Sc3PtGa5 (Amm2) by ML-r2SCAN => width of hyperbolic range 0.00 eV
Al<sub>2</sub>Ni<sub>2</sub>TaSc (C2/m) by ML-r2SCAN => width of hyperbolic range 0.00 eV
Ba9Al4Zn2Si12 (P21) by ML-r2SCAN => width of hyperbolic range 0.00 eV
Al<sub>2</sub>Ni<sub>8</sub>P (C2/m) by ML-r2SCAN => width of hyperbolic range 0.00 eV
AuPtBa<sub>4</sub> (P4/mmm) by ML-r2SCAN => width of hyperbolic range 0.00 eV
Al<sub>4</sub>ZnFe (I4/mcm) by ML-r2SCAN => width of hyperbolic range 0.00 eV
AuSc<sub>3</sub>S (Pnma) by ML-r2SCAN => width of hyperbolic range 0.00 eV
Ga<sub>3</sub>Mg<sub>12</sub>Nb (C2) by ML-r2SCAN => width of hyperbolic range 0.00 eV
ZnV<sub>6</sub>B<sub>3</sub> (Cmmm) by ML-r2SCAN => width of hyperbolic range 0.00 eV
TlSeSb (R3m) by ML-r2SCAN+rVV10 => width of hyperbolic range 0.00 eV
Zr<sub>2</sub>As<sub>2</sub>P<sub>2</sub>NO (P2/m) by ML-r2SCAN => width of hyperbolic range 0.53 eV
Nb3Cr3TeMo2 (I4mm) by ML-r2SCAN => width of hyperbolic range 0.00 eV
BiCo<sub>5</sub>Y<sub>12</sub> (Immm) by ML-r2SCAN => width of hyperbolic range 0.00 eV
MgZr<sub>5</sub> (P4/mmm) by ML-r2SCAN => width of hyperbolic range 0.00 eV
InCo<sub>5</sub> (Cmmm) by ML-r2SCAN => width of hyperbolic range 0.00 eV
RhPd<sub>2</sub>IrCa<sub>4</sub> (Amm2) by ML-r2SCAN => width of hyperbolic range 0.00 eV
GaAu<sub>4</sub>Ti<sub>3</sub> (Pmma) by ML-r2SCAN => width of hyperbolic range 0.00 eV
Au<sub>4</sub>Ag<sub>8</sub>Y (I4/mmm) by ML-r2SCAN => width of hyperbolic range 0.00 eV
IrPd<sub>2</sub>Sc<sub>2</sub> (P4/mbm) by ML-r2SCAN => width of hyperbolic range 0.00 eV
HgTi<sub>2</sub>Sn (P4/mmm) by ML-r2SCAN => width of hyperbolic range 0.00 eV
La3CoAgSn2PtRh (P2/m) by ML-r2SCAN => width of hyperbolic range 0.00 eV
Sn<sub>3</sub>Rh<sub>2</sub>La<sub>2</sub> (C2/m) by ML-r2SCAN => width of hyperbolic range 0.00 eV
Rh<sub>5</sub>Ni<sub>2</sub>Ga<sub>7</sub>La<sub>2</sub> (P4mm) by ML-r2SCAN => width of hyperbolic range 0.00 eV
Pt<sub>3</sub>Pd<sub>3</sub>Ag<sub>7</sub>Ga<sub>7</sub> (C2/m) by ML-r2SCAN => width of hyperbolic range 0.00 eV
W<sub>9</sub>Rh<sub>3</sub>Pd<sub>2</sub>Ni<sub>4</sub> (P3m1) by ML-r2SCAN => width of hyperbolic range 0.00 eV
Ag<sub>8</sub>Ca<sub>12</sub>TeO<sub>7</sub> (I4/mmm) by ML-r2SCAN => width of hyperbolic range 0.69 eV
Ca5AlSiPt4 (P3m1) by ML-r2SCAN => width of hyperbolic range 0.00 eV
Co<sub>2</sub>Y<sub>2</sub>SiN (R3m) by ML-r2SCAN => width of hyperbolic range 0.00 eV
Nb3V2CuW3 (P-3m1) by ML-r2SCAN => width of hyperbolic range 0.00 eV
ordered Ba<sub>2.5</sub>Ca<sub>0.5</sub>Mg<sub>2</sub> (P4/mmm) by ML-r2SCAN => width of hyperbolic range 0.00 eV
La2Ni5Zn5 (Pmmm) by ML-r2SCAN => width of hyperbolic range 0.00 eV
PrIn₂Sb₃Rh₅ (Pm) by ML-r2SCAN => width of hyperbolic range 0.00 eV